1. trigonal CoGaGe2(01-12) slab (P-3m1, trigonal): ML-r²SCAN specific surface energy 0.94 J m⁻²
2. orthorhombic BaMg4AsAu6F37 (Pna2_1, orthorhombic): ML-r2SCAN0 (remark: without LO-TO splitting) highest Γ-point phonon frequency 749 cm⁻¹
3. monoclinic Ca3LaAs2N (P2_1, monoclinic): ML-r²SCAN effective hole mass 0.66 m₀
4. lanthanum lutetium oxide (001)/indium monoselenide (0001) [P6_3/mmc], coincidence cell 2: ML-r2SCAN+rVV10 with HSE06 band edges valence band offset ΔE_v (positive if lower in InSe) -0.29 eV
5. triclinic MgAlO(AsO4) (P-1, triclinic), neutral missing O atom, O-rich limit: ML-r2SCAN+U formation enthalpy 2.57 eV
6. Te2SO7 (010)/InGaSb2 (100) [zincblende (110)]: ML-r2SCAN+rVV10 with HSE06 band edges valence band offset ΔE_v (positive if lower in InGaSb2) -4.63 eV
7. orthorhombic Ni7ScPu16 (Pmm2, orthorhombic): ML-r²SCAN shear modulus G 29.1 GPa
8. tetragonal CuAlGeS4 (I-4, tetragonal), substitutional P on the S site: ML-HSE (remark: further charges may be stable) charge-state transition level (0/-) referenced to the VBM 1.46 eV